Surrogate-model predictions

{"formula": "CuAl (001)/LaGa2 (10-12)", "xc": "estimated r2SCAN+rVV10", "W_sep [J/m^2]": 2.5}